Formula; Symmetry; Case; Theory; Result
Re4RhPd3; P4/mmm; -; ML-DFT-r2SCAN; rms Fermi velocity ⟨v_F²⟩^(1/2) 4.85 ×10⁵ m/s
orthorhombic Ni5ZnGa2; No. 65; -; ML-DFT-r2SCAN; density ρ 9.07 g/cc
trigonal ZnPdF6; No. 163; at 300 K; ML-DFT-r2SCAN; percentage of the inverse lifetime of heat-carrying phonons due to four-phonon collisions 8.4
BaSe; Fm-3m; -; ML-r2SCAN and r2SCAN+rVV10; electronic contribution to the polarizability 9.4 Å³ per formula unit
Cs2PbBr6; Fm-3m; -; ML-r2SCAN+rVV10 and r2SCAN; conduction-band polaron binding energy 21 meV
tetragonal Sc5Mg2Rh2Ga; No. 127; -; ML-DFT-r2SCAN; bare Drude plasma energy 2.65 eV
cubic Ce2MgScIr8; No. 216; -; ML-DFT-r2SCAN; spin polarisation P(EF) 10 %
tetragonal PrAg2Sb2; No. 139; -; ML-DFT-r2SCAN; stiffness coefficient c12 57 GPa
hexagonal Ti4InC3; No. 194; -; ML-DFT-r2SCAN; interband imaginary permittivity ε″ at 0.5 eV 36.5
hexagonal BaGd3YSi3O13; No. 173; -; ML-r2SCAN shifted to the HSE06 gap; refractive index for 589 nm light polarised normal to the c axis 1.82
monoclinic NaCa2Y2AsS4; No. 12; at 300 K; ML-DFT-r2SCAN; thermal diffusivity of the lattice 3.07 mm²/s
tetragonal ScPTe; No. 129; -; ML-DFT-r2SCAN; absorption cross section per unit volume of a small sphere in water from 700 to 1350 nm 8.07 μm²/μm³